Formula & Space group & Theory & Remark & Result \\
\hline
K6Ba6Li4O21 & I222 & ML-HSE06 hybrid DFT & - & electronic permittivity 2.83 \\
Zr–Ti–Lu glass (41 at.% Zr, 37 at.% Ti and 22 at.% Lu) & - & ML-r2SCAN meta-GGA & a learned potential made the glass & formation energy 0.14 eV/atom \\
Fe1 Ir2 Ru2 & R-3m & ML-r2SCAN meta-GGA & - & shear modulus 178 GPa \\
film of PtCoO2(11-20) on In4Se3(010) & - & ML-r2SCAN+rVV10 with HSE06 band edges & this method failed a lab check & electron barrier 0.26 eV \\
Ba3 O15 Si1 U3 Zn1 & P2_1 & ML-r2SCAN meta-GGA & without LO-TO splitting & highest zone-center phonon 957 cm-1 \\
Ca7 Ga3 In1 Sn3 Y1 & P2_1/m & ML-r2SCAN meta-GGA & - & estimated band gap 0.00 eV \\
NbO(100) on a SrTl(111) substrate & - & ML-r2SCAN+rVV10 & this method failed a lab check & work of separation 1.97 J/m² \\
amorphous B0.141C0.859:H (15 at.% H, density 2.076 g/cm³) & - & ML-r2SCAN+rVV10 & a learned potential made the glass & formation energy 0.39 eV/atom \\